# Estimates from a network trained on simulations for materials that may not exist

[ML-DD-r2SCANH with spin-orbit coupling] In3BiO6 in No. 36: excess of the least direct gap over the band gap by DD-r2SCANH = 0.18 eV
[ML-r2SCAN] CsCrCo2Ge2S8 in No. 8, calculated at 300 K: four phonon percent of heat carrying phonons scattering = 10
[ML-r2SCAN+rVV10] P63/mmc Tl(10-11) on Pmmn Cu3Al(100), fit 4: shortest distance across = 2.7 Å
[ML-r2SCAN] Ra4Ag2GeSbO12 in No. 198: ionic permittivity = 14